Surrogate-model predictions

With ML-predicted HSE, we obtain for interstitial O next to a B substitutional on La in hexagonal La2O3 (P-3m1) a binding energy (B_La⁰ + O_i²⁻ -> (B_La–O_i)²⁻, energy cost of separating the pair) of 0.81 eV. With ML-HSE, we obtain for H in an interstitial position next to a Mn substitutional on Zr in ordered Hf0.5Zr0.5O2 (Pc) (an ordered alloy) a binding energy (Mn_Zr³⁻ + H_i⁻ -> (Mn_Zr–H_i)⁴⁻, energy cost of separating the pair) of -0.04 eV. With surrogate r²SCAN, we obtain for migration of the Cu interstitial in bixbyite Sc2O3 (Ia-3) (q=+1) a migration barrier of 0.83 eV. Calculations on an In substitutional on Ti next to a Hf substitutional on Ti in anatase TiO2 with ML-estimated HSE (remark: shallow levels aren't counted) yield a transition level ε(0/-) measured from the VBM of 0.81 eV. With surrogate HSE, we obtain for a Re substitutional on Ga next to a Mo substitutional on Ga in β-Ga2O3 a binding energy (Mo_Ga⁰ + Re_Ga⁺ -> (Mo_Ga–Re_Ga)⁺, energy cost of separating the pair) of 0.21 eV. With surrogate HSE, we obtain for Ca on Ga's site next to interstitial vanadium (V, which isn't a vacancy) in wurtzite GaN (P63mc) (remark: shallow levels aren't counted) a transition level ε(2+/+) measured from the VBM of 1.82 eV. With ML-predicted HSE, we obtain for La on Al's site next to Sc on Al's site in alpha-Al2O3 (R-3c) a binding energy (Fermi level in the middle of the gap, energy cost of separating the pair) of 0.22 eV. With ML-HSE, we obtain for a Mg substitutional on B next to a C substitutional on N in zinc-blende BN (remark: shallow levels aren't counted) a transition level ε(+/0) measured down from the CBM of 5.36 eV.